Cu2MnO3 in Fdd2 by ML-r²SCAN -> κ_L,min 1.06 W/mK
Sr3Zn2S4 in C2/m by ML-r2SCAN+rVV10 -> κ_L,min 0.689 W/mK
hexagonal TaHfSi in #189 by ML-r²SCAN (remark: probably metallic, and in good metals electrons carry most of the heat) -> κ_L,min 0.89 W/mK
trigonal MnNi5Ge3 in #162 by ML-r²SCAN (remark: probably metallic, and in good metals electrons carry most of the heat) -> κ_L,min 1.02 W/mK
Ba2Ca4Mg9Mn9 in R-3m by ML-r²SCAN (remark: probably metallic, and in good metals electrons carry most of the heat) -> κ_L,min 0.635 W/mK
monoclinic C14H20Cl2N2Na2O7S2 in #5 by ML-r2SCAN+rVV10 -> κ_L,min 0.95 W/mK
tetragonal Ti8TaPd3 in #123 by ML-r²SCAN (remark: probably metallic, and in good metals electrons carry most of the heat) -> κ_L,min 0.94 W/mK
orthorhombic Ca2GeS3 in #71 by ML-r2SCAN+rVV10 -> κ_L,min 0.94 W/mK
BaMg5Se6 in I-4 by ML-r²SCAN -> κ_L,min 0.481 W/mK
Pd6BiSe in R-3m by ML-r²SCAN (remark: probably metallic, and in good metals electrons carry most of the heat) -> κ_L,min 0.535 W/mK
tetragonal InPd5Ge in #123 by ML-r²SCAN (remark: probably metallic, and in good metals electrons carry most of the heat) -> κ_L,min 0.812 W/mK
triclinic Y3NiZn2 in #1 by ML-r²SCAN (remark: probably metallic, and in good metals electrons carry most of the heat) -> κ_L,min 0.593 W/mK
tetragonal Ba2InSn3 in #84 by ML-r²SCAN (remark: probably metallic, and in good metals electrons carry most of the heat) -> κ_L,min 0.343 W/mK
Y3As2O in Immm by ML-r²SCAN (remark: probably metallic, and in good metals electrons carry most of the heat) -> κ_L,min 0.87 W/mK
monoclinic C7H6CoO4 in #15 by ML-r2SCAN+rVV10 -> κ_L,min 1.26 W/mK
MgCuIn in Pnma by ML-r²SCAN (remark: probably metallic, and in good metals electrons carry most of the heat) -> κ_L,min 0.673 W/mK
triclinic Ba2Ru3O10 in #2 by ML-r²SCAN -> κ_L,min 0.91 W/mK
hexagonal HgCuBi in #194 by ML-r2SCAN+rVV10 (remark: probably metallic, and in good metals electrons carry most of the heat) -> κ_L,min 0.329 W/mK
FeAgSn in P-62m by ML-r²SCAN (remark: probably metallic, and in good metals electrons carry most of the heat) -> κ_L,min 0.615 W/mK
cubic Ca3PbC in #221 by ML-r²SCAN (remark: probably metallic, and in good metals electrons carry most of the heat) -> κ_L,min 0.646 W/mK
Sr2SmCu2NbO8 in I4/mcm by ML-r²SCAN -> κ_L,min 1.38 W/mK
SrIrSb2 in Cmcm by ML-r2SCAN+rVV10 (remark: probably metallic, and in good metals electrons carry most of the heat) -> κ_L,min 0.461 W/mK
Ni3Ga in P4/mmm by ML-r²SCAN (remark: probably metallic, and in good metals electrons carry most of the heat) -> κ_L,min 1.36 W/mK
hexagonal HoPt2In in #194 by ML-r²SCAN (remark: probably metallic, and in good metals electrons carry most of the heat) -> κ_L,min 0.542 W/mK
orthorhombic Sc3PS2 in #71 by ML-r²SCAN (remark: probably metallic, and in good metals electrons carry most of the heat) -> κ_L,min 1.31 W/mK
rhombohedral Mg2PtGa3 in #166 by ML-r²SCAN (remark: probably metallic, and in good metals electrons carry most of the heat) -> κ_L,min 0.802 W/mK
tetragonal Cs3Mg2Cl7 in #139 by ML-r2SCAN+rVV10 -> κ_L,min 0.439 W/mK
tetragonal Sr4Zr3O10 in #139 by ML-r²SCAN -> κ_L,min 1.39 W/mK
orthorhombic AgFePdGe2 in #38 by ML-r²SCAN (remark: probably metallic, and in good metals electrons carry most of the heat) -> κ_L,min 0.734 W/mK
cubic Bi3Ni20P6 in #225 by ML-r²SCAN (remark: probably metallic, and in good metals electrons carry most of the heat) -> κ_L,min 1.01 W/mK
CrNi4 in P63/mcm by ML-r²SCAN (remark: probably metallic, and in good metals electrons carry most of the heat) -> κ_L,min 1.41 W/mK
Ta5Ni3Ag2Os5 in Cmcm by ML-r²SCAN (remark: probably metallic, and in good metals electrons carry most of the heat) -> κ_L,min 0.88 W/mK